ML-r2SCAN meta-GGA gives Mg3Al3Cu2B (space group I4) a bulk elastic modulus of 83 GPa.